Estimates for ideal, clean interfaces

When the cubic tin telluride (110)/tetragonal CdZnTe<sub>2</sub>(112) [zincblende (110)] interface is calculated with estimated r2SCAN+rVV10, the work of separation is 0.6 J/m².

We ran estimated r2SCAN+rVV10 on the body-centered cubic vanadium(110)/tetragonal InGaSb<sub>2</sub>(100) [zincblende (110)] interface (remark: this method failed a lab check: work of separation) and found that its work of separation is 2.4 J/m².

We ran estimated r2SCAN+rVV10 on the B1 potassium fluoride (100)/half-Heusler HoNiSb(110) interface and found that its work of separation is 0.6 J/m².

When the cubic cobalt aluminide (110)/oP<sub>10</sub>-CrB<sub>4</sub>(001) interface is calculated with estimated r2SCAN+rVV10, the work of separation is 4.2 J/m².